Estimates, from a fitted model

# ML-estimated formation enthalpy [eV/atom]; ML-estimated Young's modulus [GPa]
dysprosium monoselenide | -2.08, 92
PbS2O5 | -1.34, 41.0
HfTe2Ag2Se | -0.61, 43.3
La2C2.1982O0.7328 [I-43d, No. 220] | -1.20, 117
CaBr | -1.89, 36.5
AgYF4 | -3.32, 77
Si2Pt [Cmce, No. 64] | -0.45, 198
MnPd5 | -0.22, 156